Approximate values from a learned model for known or invented materials (not calculations).

Crystal, Symmetry, Method, Remark, Result
CaSiAs, Pnma, ML-DFT (r2SCAN), -, unscreened plasma frequency 3.11 eV
RbLiRuCl6, P312, ML-hybrid DFT (HSE06), -, estimated E_gap 1.68 eV
amorphous B0.95Na0.05O1.45, -, ML-r2SCAN with HSE06's shift, a learned potential made the glass; this method failed a lab check, estimated Tauc band gap 7.95 eV
Bi5S3 (112), Cmcm, ML-r2SCAN+rVV10, -, vacuum work function 4.15 eV
Cs2Li3AcCdTe5, I4/mmm, ML-DFT (r2SCAN), -, static dielectric constant ε0 11.3
amorphous Fe41H16N17Si26 (2.603 g/cc), -, ML-r2SCAN+rVV10, a learned potential made the glass, Young's modulus E 199 GPa
Cs2TlPaF8, I-4m2, ML-DFT (r2SCAN), without LO-TO splitting, maximum zone-center phonon frequency (no LO-TO splitting) 498 cm-1
Mg2SeS, P-4m2, ML-r2SCAN+rVV10, without LO-TO splitting, maximum zone-center phonon frequency (no LO-TO splitting) 341 cm-1
Li2MnSiS4, Pna2_1, ML-r2SCAN and r2SCAN+rVV10, -, static dielectric constant ε0 6.8
Ba2MgWO6(111) [Fm-3m]/CaHI(001) [P4/nmm] interface, -, ML-r2SCAN+rVV10 with HSE06 band edges, -, valence-band edge of Ba2MgWO6 above that of CaHI 1.68 eV
Rb3Pd4F12, Im-3m, ML-hybrid DFT (HSE06), -, estimated E_gap 0.00 eV
GaAs0.0625Sb0.9375/InAs0.625P0.375 on InP(001), -, ML-HSE06+SOC, this method failed a lab check, conduction-band edge of InAs0.625P0.375 above that of GaAs0.0625Sb0.9375 -0.81 eV